Estimated by a model fitted to DFT

ML-r2SCAN+rVV10 run on FePt(100) on Pd4S(100) finished: work of separation per unit area = 3.42 J/m^2
ML-r2SCAN+rVV10 run on MgCu2(111) on NiSi2(111) finished: work of separation per unit area = 2.79 J/m^2
ML-r2SCAN+rVV10 run on MoSi2(101) on Mo2B(101) finished: work of separation per unit area = 4.21 J/m^2
ML-r2SCAN+rVV10 run on Ti(0001) on Ta5Si3(101) finished: work of separation per unit area = 4.81 J/m^2
ML-r2SCAN+rVV10 run on Nb2B3(010) on MoSi2(001) finished: work of separation per unit area = 4.67 J/m^2
ML-r2SCAN+rVV10 run on CoGe(001) on SnSe(111) [Cmcm] (remark: this method failed a lab check: work of separation) finished: work of separation per unit area = 1.9 J/m^2
ML-r2SCAN+rVV10 run on Ca3AsN(110) on CdCl2(0001) finished: work of separation per unit area = 0.29 J/m^2
ML-r2SCAN+rVV10 run on P63/mmc BaAgP(10-10) on P42/mnm MgF2(110) finished: work of separation per unit area = 0.34 J/m^2
ML-r2SCAN+rVV10 run on P6/mmm NdGa2(10-11) on Pnma LaYO3(100) (remark: this method failed a lab check: work of separation) finished: work of separation per unit area = 1.53 J/m^2
ML-r2SCAN+rVV10 run on ZnSb2O6(100) on Ba3In2O6(001) finished: work of separation per unit area = 0.7 J/m^2
ML-r2SCAN+rVV10 run on TiAl(101) on Ba2ZrS4(001) (remark: this method failed a lab check: work of separation) finished: work of separation per unit area = 1.48 J/m^2
ML-r2SCAN+rVV10 run on Pm-3m TiRu(110) on C2221 BaNb2O6(010) (remark: this method failed a lab check: work of separation) finished: work of separation per unit area = 1.81 J/m^2
ML-r2SCAN+rVV10 run on TiN(100) on NbAs2(20-1) finished: work of separation per unit area = 1.31 J/m^2
ML-r2SCAN+rVV10 run on Fm-3m TiN(100) on I4/mmm La2BiO2(103) finished: work of separation per unit area = 1.14 J/m^2
ML-r2SCAN+rVV10 run on CoSi(100) on PbF4(001) (remark: this method failed a lab check: work of separation) finished: work of separation per unit area = 2.25 J/m^2
ML-r2SCAN+rVV10 run on SrHg(111) on hexagonal La(0001) finished: work of separation per unit area = 1.5 J/m^2
ML-r2SCAN+rVV10 run on V3Si(100) on BaTe2(112) (remark: this method failed a lab check: work of separation) finished: work of separation per unit area = 2.12 J/m^2
ML-r2SCAN+rVV10 run on Ni(100) on Zn2V2O7(110) (remark: this method failed a lab check: work of separation) finished: work of separation per unit area = 1.61 J/m^2
ML-r2SCAN+rVV10 run on R-3m Y2C(0001) on R3m NiS(11-20) finished: work of separation per unit area = 3.62 J/m^2
ML-r2SCAN+rVV10 run on P-3m1 MgI2(0001) on F-43m AlAs(110) finished: work of separation per unit area = 0.18 J/m^2
ML-r2SCAN+rVV10 run on I4/mmm WSi2(001) on Fd-3m LaMg2(111) finished: work of separation per unit area = 3.16 J/m^2
ML-r2SCAN+rVV10 run on Cu3Sn(001) on SrCuAs(10-12) (remark: this method failed a lab check: work of separation) finished: work of separation per unit area = 1.33 J/m^2
ML-r2SCAN+rVV10 run on P-3m1 PdTe2(0001) on Pnnm PtO2(010) (remark: this method failed a lab check: work of separation) finished: work of separation per unit area = 1.32 J/m^2
ML-r2SCAN+rVV10 run on Zr(10-10) on SiO2(001) [P41212] (remark: this method failed a lab check: work of separation) finished: work of separation per unit area = 3.24 J/m^2